Estimates for ideal, clean interfaces

| crystal | method | remark | work of separation [J m-2] |
|---|---|---|---|
| cubic Ti3InN (100) covered by hexagonal AuSn (10-10) | surrogate r2SCAN+rVV10 | - | 2.3 |
| trigonal HfS2 (0001) covered by hexagonal Er (0001) | surrogate r2SCAN+rVV10 | this method failed a lab check: work of separation | 2.6 |
| interface between CuPd (110) and Pd2Si (10−11) (Fe2P structure) | surrogate r2SCAN+rVV10 | this method has passed no lab check, and failed one on pairs that react | 3.1 |
| hexagonal Co (10-10) covered by cubic HoTl (110) | surrogate r2SCAN+rVV10 | - | 3.1 |
| tetragonal GeO2 (101) covered by rhombohedral MgCN2 (01-12) | surrogate r2SCAN+rVV10 | - | 0.9 |
| trigonal TiTe2 (0001) covered by cubic AuZn (110) | surrogate r2SCAN+rVV10 | - | 0.7 |
| tetragonal CaO2 (001) covered by tetragonal CoPt (101) | surrogate r2SCAN+rVV10 | this method failed a lab check: work of separation | 3.3 |
| hexagonal Li3N (11-20) covered by tetragonal NbIr (101) | surrogate r2SCAN+rVV10 | this method failed a lab check: work of separation | 2.7 |
| P63/mmc AuSn(10-11) on Pm-3m YbHg(111) | surrogate r2SCAN+rVV10 | - | 2.2 |
| orthorhombic CuSe2 (010) covered by cubic Ir (100) | surrogate r2SCAN+rVV10 | - | 2.8 |
| P-3m1 Ta2C(0001) on P-6m2 LiPd(0001) | surrogate r2SCAN+rVV10 | - | 4.4 |
| cubic TmIn3 (100) covered by trigonal Ni2In3 (01-11) | surrogate r2SCAN+rVV10 | - | 1.8 |
| tetragonal Ta2B (001) covered by cubic MgAu (100) | surrogate r2SCAN+rVV10 | - | 3.1 |
| monoclinic SrBi2O4 (100) covered by rhombohedral CaCN2 (01-12) | surrogate r2SCAN+rVV10 | - | 0.4 |
| rhombohedral MoS2 (0001) covered by tetragonal Ta3B2 (111) | surrogate r2SCAN+rVV10 | this method failed a lab check: work of separation | 1.4 |
| cubic Ta3Al2C (110) covered by orthorhombic FeAl6 (001) | surrogate r2SCAN+rVV10 | - | 3.8 |
| Pnma SrSnO3(001) on P-4m2 AlInAs2(100) [zincblende (110)] | surrogate r2SCAN+rVV10 | - | 2 |
| tetragonal Pt2Si (101) covered by cubic ZrRu (110) | surrogate r2SCAN+rVV10 | - | 3.5 |
| triclinic HfZrO4 (110) [baddeleyite (110)] covered by orthorhombic Sr2PdO3 (001) | surrogate r2SCAN+rVV10 | - | 1.2 |
| Ce(001) on NaTaO3(001) (orthorhombic perovskite structure) | surrogate r2SCAN+rVV10 | this method failed a lab check: a work of adhesion's change between two substrates | 1.7 |
| Pcca BiGaO3(001) on R-3c NaNO3(10-11) | surrogate r2SCAN+rVV10 | - | 0.5 |
| rhombohedral PdCoO2 (0001) covered by tetragonal Pd4S (001) | surrogate r2SCAN+rVV10 | - | 3.7 |
| monoclinic YTaO4 (001) covered by orthorhombic CoGe2 (201) | surrogate r2SCAN+rVV10 | this method failed a lab check: work of separation | 0.6 |
| P-31c Ti3O(0001) on Fd-3m NdMg2(100) | surrogate r2SCAN+rVV10 | - | 2.8 |